Estimates, from a fitted model

Columns: ML-estimated average volume per atom [Å³]; ML-estimated Debye temperature Θ_D [kelvins]; ML-estimated hardness [GPa]; ML-estimated ΔH_f [eV/atom]
OsAl4ClO4, 13.87 431 9.0 -2.35
MnO2(SeN)2, 16.78 229 2.13 -0.41
Rb2FeBr4, 33.7 146 0.59 -1.55
Mn2Sb2FeNi [R3m, no. 160], 17.39 301 3.93 -0.22
PrIn4Ru2 [Pnma, no. 62], 20.7 249 4.04 -0.37
Ce2Zr3B14, 10.83 661 25.3 -0.76
HfCuH8C2I6O, 21.0 144 1.58 -0.57
Ni2PdO4 [Imma, no. 74], 10.36 453 8.6 -1.01
Y5SiSe5, 25.5 296 4.36 -1.89
Si15H6F3NOTe2 [P-1, no. 2], 18.40 277 3.20 -0.57
K4Au6S2Se3, 26.9 117 0.90 -0.63
NdSiDyO5, 13.26 430 7.3 -3.68
Ir0.6Ti0.4Br2, 26.8 135 1.32 -0.84
MgHo2O4, 13.07 439 8.5 -3.65
CdC4H3O2N3, 11.56 251 1.93 -0.23
GaH2Yb3S, 18.28 264 3.60 -1.09
Zr3Ga3B2 [P63/mcm, no. 193], 15.51 440 7.5 -0.74
V2Se, 15.15 389 5.0 -0.57
NaNd2OsN6, 13.54 354 7.7 -0.68
Ho3Pd3Se11, 22.6 218 2.60 -1.04
SmH2BrO2, 13.36 311 2.23 -2.23
GeV3O8, 10.32 604 10.9 -2.37
CeSeCl, 25.6 252 2.29 -2.44
BaSH5Si2O4, 13.52 299 2.02 -1.66
La2.7Pr0.3Cd2As6, 24.6 258 3.73 -1.02
Ca2Mg3Ga2Si2S12, 20.9 348 4.09 -1.42
NaGe7SN9, 13.76 508 12.0 -0.31
TmNiO4, 10.75 464 10.3 -2.13
Ag2SbSe6ClF9, 19.70 169 1.40 -1.28
LiGe2SmO6, 12.40 442 6.9 -2.56
Li2Co2N12O21 [C2/c], 12.21 291 1.76 -0.49
CsAg5C6O6Cl2, 16.83 187 1.68 -0.65